# Neural-network predictions for materials that may not exist (not calculations)

ML-r²SCAN+U shifted to the HSE06 gap run on CdV2(HAsO4)(AsO4)2 (P21/c) finished: direct absorption onset at α = 1 μm⁻¹ = 3.50 eV
ML-r2SCAN meta-GGA run on BaSiN2 (P21/c), at 300 K finished: κ_lat = 4.1 W m⁻¹ K⁻¹
ML-r2SCAN meta-GGA run on RbSrFe3O6 (P21) finished: T_ord (mean field) = 1756 K
ML-r2SCAN meta-GGA run on Pd4AuIn (P21/m) finished: ΔE_f with SOC = -0.33 eV/atom
ML-r2SCAN meta-GGA run on SrLaNi4Ge2As2 (C222) finished: R at λ = 550 nm = 45.5 %
ML-r²SCAN+U run on CaCuRhO4 (C2/c) finished: largest sphere-integrated spin magnetic moment = 0.64 μ_B
ML-r²SCAN+U+rVV10 run on Ga2Mo3PtO14 (P-1) finished: paramagnetic Curie temperature θ_p = -1 K
ML-r2SCAN meta-GGA run on Ca4MgTa3N8 (R-3m) finished: ω_p,max = 3.59 eV